Predictions of a model fitted to DFT (not simulated directly):

compound; space group; functional; E_f [eV per atom]
tetragonal Ba4As2O; I4/mmm; ML-r²SCAN+rVV10; -1.80